Machine-learning estimates, not calculations

a cubic niobium carbide (100)/cubic barium oxide (100) stack was studied in ML-r²SCAN+rVV10 (remark: this method failed a lab check: work of separation), where its ideal work of separation equals 0.62 J/m2. Fd-3m LaRh2(111) on P63/mmc Co(10-11) was studied in ML-r²SCAN+rVV10, where its ideal work of separation equals 3.05 J/m2. P6/mmm TaB2(10-12) on I-42d CuGaS2(110) was studied in ML-r²SCAN+rVV10 (remark: this method failed a lab check: work of separation), where its ideal work of separation equals 2.01 J/m2. a cubic iron rhodium (110)/tetragonal tin(100) stack was studied in ML-r²SCAN+rVV10, where its ideal work of separation equals 2.54 J/m2. an orthorhombic tin tungstate (010)/cubic magnesium stannide (111) stack was studied in ML-r²SCAN+rVV10, where its ideal work of separation equals 0.76 J/m2. a cubic BaMoO₃(111)/orthorhombic InGaN₂(010) [wurtzite (10-10)] stack was studied in ML-r²SCAN+rVV10 (remark: this method failed a lab check: work of separation), where its ideal work of separation equals 2.71 J/m2. Within ML-r²SCAN+rVV10, a fcc copper(100)/PbFCl-type NdSF(001) stack (remark: this method failed a lab check: work of separation) is found to have an ideal work of separation of 1.32 J/m2. the bismuth oxychloride (001)–strontium(111) interface was studied in ML-r²SCAN+rVV10 (remark: this method failed a lab check: a work of adhesion's change between two substrates), where its ideal work of separation equals 0.84 J/m2. Within ML-r²SCAN+rVV10, an orthorhombic V₆Si₅(110)/hexagonal technetium(101̄0) stack is found to have an ideal work of separation of 4.85 J/m2. a β-DyH₂(110)/cubic LaMg(100) stack was studied in ML-r²SCAN+rVV10, where its ideal work of separation equals 1.4 J/m2. Within ML-r²SCAN+rVV10, a B2 thallium chloride (100)/rhombohedral lanthanum aluminate (011̄2) stack is found to have an ideal work of separation of 1.08 J/m2. Within ML-r²SCAN+rVV10, a tetragonal diiron boride (001)/rhombohedral indium fluoride (101̄1) stack (remark: this method failed a lab check: work of separation) is found to have an ideal work of separation of 1.53 J/m2. a cubic ScAuSn(110)/tetragonal silver indium selenide (101) stack was studied in ML-r²SCAN+rVV10, where its ideal work of separation equals 1.33 J/m2. Within ML-r²SCAN+rVV10, a tetragonal CuAu(110)/cubic gallium arsenide (110) stack (remark: this method failed a lab check: work of separation) is found to have an ideal work of separation of 1.44 J/m2. a hexagonal magnesium diboride (101̄0)/trigonal platinum diselenide (0001) stack was studied in ML-r²SCAN+rVV10, where its ideal work of separation equals 1.16 J/m2. Within ML-r²SCAN+rVV10, a cubic lanthanum monoselenide (100)/CrSi2-type niobium digermanide (0001) stack is found to have an ideal work of separation of 1.97 J/m2. Within ML-r²SCAN+rVV10, P6/mmm ThNi2(10-10) on Pm-3n W(100) is found to have an ideal work of separation of 5.39 J/m2. Within ML-r²SCAN+rVV10, a Mn5Si3-type Y₅Si₃(0001)/tantalum nitride (101̄0) [P6̄m2] stack is found to have an ideal work of separation of 1.84 J/m2. Within ML-r²SCAN+rVV10, a 2H delafossite silver aluminate (101̄0)/trigonal barium zincate (011̄2) stack is found to have an ideal work of separation of 1.03 J/m2. a hexagonal yttrium disilicide (112̄0)/NaCl-type potassium iodide (110) stack was studied in ML-r²SCAN+rVV10 (remark: this method failed a lab check: work of separation), where its ideal work of separation equals 0.44 J/m2. Within ML-r²SCAN+rVV10, a hexagonal titanium(101̄1)/trigonal dititanium oxide (011̄1) stack is found to have an ideal work of separation of 4.29 J/m2. the dimolybdenum carbide (111)–gallium(010) interface was studied in ML-r²SCAN+rVV10 (remark: this method has passed no lab check, and failed one on pairs that react), where its ideal work of separation equals 3.05 J/m2. a tetragonal tantalum phosphide (001)/tetragonal CuAu(110) stack was studied in ML-r²SCAN+rVV10, where its ideal work of separation equals 3.95 J/m2. P6/mmm ZrB2(0001) on Fm-3m HoS(100) was studied in ML-r²SCAN+rVV10, where its ideal work of separation equals 2.32 J/m2.